Pa-3 RuSe2(100) with a Pnma Fe3C(110) overlayer by ML-r²SCAN+rVV10 (remark: this method failed a lab check) -> work of separation 2.28 J/m²
Fd-3m Bi2Sn2O7(110) with a Fd-3m LaRh2(110) overlayer by ML-r²SCAN+rVV10 (remark: this method failed a lab check) -> work of separation 2.59 J/m²